At the ML-HSE level, Rb2AgYCl6 (P21/c) shows a static relative permittivity of 8.
At the ML-HSE level, Ra6Mo3TeO18 (R3) shows an estimated E_g of 4.3 eV.
At the ML-r²SCAN level, TlSmTe2 (Cc) shows a shear elastic modulus of 18 GPa.
At the ML-r²SCAN level, Nd4Ta3NbO16 (I41/amd) shows a hole effective mass m_p* of 3.1 m₀.
At the ML-r²SCAN+rVV10 with HSE06 band edges level, the cubic C(110)/Si2CN4(100) heterojunction, lattice match 2 shows a valence band step from the substrate to the film of 1.2 eV.
According to ML-r²SCAN, InTiO (P1) has an estimated E_g of 0.0 eV.
According to ML-DD-RSH-CAM, a Zr dopant on a Nd site in NdMoO4Br (P-1) (remark: further charges may be stable; 4f levels left out) has a (+1/0) donor level above the valence band of 2.7 eV.
At the ML-HSE level, TlAg2Ga3Al4S12 (P21) shows an electronic contribution to the dielectric constant of 4.9.
At the ML-r²SCAN+U level, CaAgNiF7 (C2) shows a hole effective mass m_p* of 10 m₀.
At the ML-r²SCAN+rVV10 level, the (20-3) AuPb3In surface (C2/m) shows a surface energy σ of 0.5 J/m².
According to ML-r²SCAN+rVV10, the (110) Nb9Te8S4 surface (P42/mnm) has a surface energy σ of 0.4 J/m².
According to ML-r²SCAN+rVV10, LaInO3(100) on top of AgI(110) (remark: this method failed a lab check) has an ideal work of separation (W_sep) of 0.6 J/m².
According to ML-r²SCAN, the (3-1-21) MgPt3Ga3 surface (R-3) has a workfunction of 4.3 eV.
At the ML-r²SCAN level, TaNbRe2 (Fm-3m) shows an estimated E_g of 0.0 eV.
According to ML-r²SCAN, the (110) surface of Cs2NaAlH6 (Fm-3m) has an ionization energy of 4.3 eV.
According to ML-r²SCAN, Tc in the Ta matrix (T = 450 K) has a GB segregation free energy of -0.2 eV.
At the ML-r²SCAN level, the (110) surface of MnFe2Co2Ir (C2/m) shows a workfunction of 4.2 eV.
At the ML-r²SCAN level, ScCu4Ru8 (I4/mmm) shows a shear elastic modulus of 83 GPa.
According to ML-r²SCAN, Zr in the Pt matrix (T = 650 K) has a GB segregation free energy of -0.2 eV.
At the ML-r²SCAN+rVV10 level, K3Eu2I2Br5 (I4/mmm) shows a formation energy of -2.0 eV atom⁻¹.
At the ML-HSE level, C15H13NTe5S (P-1) shows an estimated E_g of 1.4 eV.
According to ML-r²SCANh, Cd4Te3S (Pmn21) (remark: without LO-TO splitting) has a highest Γ-point phonon frequency of 263 cm-1.
According to ML-r²SCAN+rVV10 with HSE06 band edges, the Ru(11-20)/monolayer WSSe (S side down) contact (remark: this method failed a lab check) has a φ_Bn of 0.8 eV.
At the ML-r²SCAN level, Y3Ag2Zn4 (P-3m1) shows an intraband plasma frequency of 3.6 eV.